Estimates for ideal, clean interfaces

{"formula": "WSi2(001) [I4/mmm]/NdNbO4(22-1) [C2/c] stack", "xc": "estimated r2SCAN+rVV10", "remark": "this method failed a lab check: work of separation", "interfacial work of separation [J m⁻²]": 1.6}
{"formula": "TmTl(110) [Pm-3m]/TaN(100) [Fm-3m] stack", "xc": "estimated r2SCAN+rVV10", "interfacial work of separation [J m⁻²]": 2.1}
{"formula": "R-3m CdCl2(0001) on Fm-3m Xe(111)", "xc": "estimated r2SCAN+rVV10", "interfacial work of separation [J m⁻²]": 0.1}
{"formula": "NdPt2(111) [Fd-3m]/CoPt(001) [P4/mmm] stack", "xc": "estimated r2SCAN+rVV10", "interfacial work of separation [J m⁻²]": 4.2}
{"formula": "Lu2WO6(101) [P2/c]/AlF3(01-12) [R-3c] stack", "xc": "estimated r2SCAN+rVV10", "interfacial work of separation [J m⁻²]": 1.4}
{"formula": "Na(110) deposited on ZrSi2(001)", "xc": "estimated r2SCAN+rVV10", "remark": "this method has passed no lab check, and failed one on pairs that react", "interfacial work of separation [J m⁻²]": 1.1}
{"formula": "InNbO4(010) [P2/c]/TaON(100) [P21/c] stack", "xc": "estimated r2SCAN+rVV10", "interfacial work of separation [J m⁻²]": 2}
{"formula": "Li3N(10-10) [P6/mmm]/ZrO2(111) [Fm-3m] stack", "xc": "estimated r2SCAN+rVV10", "interfacial work of separation [J m⁻²]": 0.7}
{"formula": "PrH2(111) [Fm-3m]/MgCl2(0001) [P-3m1] stack", "xc": "estimated r2SCAN+rVV10", "remark": "this method failed a lab check: work of separation", "interfacial work of separation [J m⁻²]": 0.2}
{"formula": "TiSi(110) [Pnma]/Tm2O2S(01-11) [P-3m1] stack", "xc": "estimated r2SCAN+rVV10", "remark": "this method failed a lab check: work of separation", "interfacial work of separation [J m⁻²]": 1.3}
{"formula": "Hf3AlN(001) [Cmcm]/Rh(111) [Fm-3m] stack", "xc": "estimated r2SCAN+rVV10", "interfacial work of separation [J m⁻²]": 5.1}
{"formula": "Ti2N(111) [P42/mnm]/Co2MnSi(110) [Fm-3m] stack", "xc": "estimated r2SCAN+rVV10", "interfacial work of separation [J m⁻²]": 3.9}
{"formula": "Ni(001) deposited on α-silicon nitride-structured Si3N4(10−10)", "xc": "estimated r2SCAN+rVV10", "remark": "this method failed its lab check", "interfacial work of separation [J m⁻²]": 2.7}
{"formula": "VH2(111) [Fm-3m]/Si3N4(10-10) [P63/m] stack", "xc": "estimated r2SCAN+rVV10", "remark": "this method failed a lab check: work of separation", "interfacial work of separation [J m⁻²]": 2.2}
{"formula": "MoO2(100) [P21/c]/Ti3Ge(101) [I-4] stack", "xc": "estimated r2SCAN+rVV10", "interfacial work of separation [J m⁻²]": 3.6}
{"formula": "Zr5Ge3(10-10) [P63/mcm]/ScSe(100) [Fm-3m] stack", "xc": "estimated r2SCAN+rVV10", "interfacial work of separation [J m⁻²]": 1.9}